Learned estimates of DFT results for materials that may not exist (not first-principles results):

Formula	Symmetry	System	Method	Remark	Result
Ca0.5Ba0.5TiO3/KTaO3, pseudomorphic on LaAlO3(001)	-	-	an ML model of a dielectric-dependent hybrid + SOC	this method failed a lab check	valence band discontinuity ΔEv (positive if higher in the first layer) 0.52 eV
AlBiS3SeZn2	P1	substitutional vanadium on the Al site	an ML model of the study of a defect (r²SCAN, against HSE06's band edges)	further charges may be stable	ΔHf of the defect at EF = E_VBM + Eg/2 in its most favorable growth limit 0.74 eV
Ba4CoHf7O24Ra3Tm	P3	-	ML-r2SCAN	4f levels left out	predicted bandgap energy 2.16 eV
Ge2BiCuSe5	Pnma	-	ML-r2SCAN	-	electron effective mass m* 0.51 m0